According to ML-r²SCAN, Mn16Ga4SiGe3C8 in R3m has a plasma frequency of 2.06 eV.
At the ML-HSE06 + spin-orbit coupling level, the In0.375Al0.625P0.9375Sb0.0625–Si1−xGex (x = 0.96875) heterointerface (substrate: In0.3125Ga0.6875As(110)) (remark: this method failed a lab check) shows a CBO (Si0.03125Ge0.96875 relative to In0.375Al0.625P0.9375Sb0.0625) of -0.45 eV.